Surrogate-model predictions

At the surrogate r²SCAN+rVV10 level, tetragonal Sr2ZnN2(001) on orthorhombic CuSbS2(001) shows an interfacial work of separation of 0.99 J m-2.